Machine-learning estimates, not calculations

According to estimated r²SCAN+rVV10, InTe(100) (Fm-3m)/Pt(110) (Fm-3m) has a work of separation of 2.46 J/m². At the estimated r²SCAN+rVV10 level, ZnGeP₂(110) (I-42d)/LuNiSb(110) (F-43m) shows a work of separation of 1.75 J/m². According to estimated r²SCAN+rVV10, ZrC(100) (Fm-3m)/ZnO(10-10) (P6₃mc) (remark: this method failed a lab check: work of separation) has a work of separation of 1.73 J/m². At the estimated r²SCAN+rVV10 level, SiO₂(001) (I-42d)/Ba₂ZnSb₂(010) (Ibam) shows a work of separation of 1.98 J/m². According to estimated r²SCAN+rVV10, Zn(0001) (P6₃/mmc)/ScNi₂(111) (Fd-3m) has a work of separation of 3.02 J/m². According to estimated r²SCAN+rVV10, VP(10-10) (P6₃/mmc)/BaTiF₆(11-20) (R-3m) (remark: this method failed a lab check: work of separation) has a work of separation of 0.47 J/m². According to estimated r²SCAN+rVV10, Al₂O₃(0001) (R-3c)/RuAl₂(001) (Fddd) has a work of separation of 1.65 J/m². According to estimated r²SCAN+rVV10, GeSe(001) (Pnma)/K₂PtS₂(011) (Immm) has a work of separation of 0.32 J/m². At the estimated r²SCAN+rVV10 level, PrH₂(111) (Fm-3m)/Ag₃PS₄(010) (Pmn2₁) (remark: this method failed a lab check: work of separation) shows a work of separation of 1.39 J/m². According to estimated r²SCAN+rVV10, Fm-3m Th(110) on R-3m Pt2Te3(0001) has a work of separation of 1.81 J/m². At the estimated r²SCAN+rVV10 level, HoTe(100) (Fm-3m)/V₂GaC(10-10) (P6₃/mmc) shows a work of separation of 1.26 J/m². According to estimated r²SCAN+rVV10, Pm-3m CsPbBr3(110) on R-3m KYS2(10-14) has a work of separation of 0.34 J/m². At the estimated r²SCAN+rVV10 level, P-3m1 Ta2C(0001) on P-3m1 Pr2O2S(0001) (remark: this method failed a lab check: work of separation) shows a work of separation of 2.05 J/m². At the estimated r²SCAN+rVV10 level, TaN(11-20) (P-62m)/HoTe(100) (Fm-3m) shows a work of separation of 1.72 J/m². According to estimated r²SCAN+rVV10, Ni₃Sn₄(100) (C2/m)/YCu₅(10-10) (P6/mmm) has a work of separation of 3.44 J/m². According to estimated r²SCAN+rVV10, Cu₂CdSnTe₄(001) (I-42m)/RbMnF₃(100) (Pm-3m) has a work of separation of 0.49 J/m². At the estimated r²SCAN+rVV10 level, Nb₃Se₄(10-10) (P6₃/m)/FeCo(110) (Pm-3m) shows a work of separation of 1.96 J/m². According to estimated r²SCAN+rVV10, Fm-3m Au(100) on R-3m Sr3P2O8(01-12) (remark: this method failed a lab check: work of separation) has a work of separation of 0.68 J/m². At the estimated r²SCAN+rVV10 level, Pt(111) on Ca-ended CaTiO3(010) (orthorhombic perovskite structure) (remark: this method failed a lab check: a work of adhesion's change between two substrates) shows a work of separation of 1.27 J/m². According to estimated r²SCAN+rVV10, ThOSe(001) (P4/nmm)/Ba₂CaWO₆(110) (I4/m) has a work of separation of 0.57 J/m². At the estimated r²SCAN+rVV10 level, Pd₁₃Te₃(100) (Fd-3m)/CuAu(101) (P4/mmm) shows a work of separation of 2.67 J/m². According to estimated r²SCAN+rVV10, the Cu(111)/LiYF₄(112) interface (remark: this method failed a lab check: a work of adhesion's change between two substrates) has a work of separation of 0.44 J/m². According to estimated r²SCAN+rVV10, TiH₂(112) (I4/mmm)/CaTi₂O₄(021) (Cmcm) has a work of separation of 2.74 J/m². According to estimated r²SCAN+rVV10, TiAlN₂(110) (P4/mmm) [rock salt (100)]/WB(001) (I4₁/amd) has a work of separation of 2.12 J/m².